Approximate values from a learned model for real and hypothetical materials (not calculations)

Calculations on Al₄Pd₃PtY₂ [#115] with ML-r2SCAN meta-GGA yield a predicted band gap of 0.00 eV.
Calculations on Al₃Ca₂GeHgPt₄ [#115] with ML-r2SCAN meta-GGA yield a predicted band gap of 0.00 eV.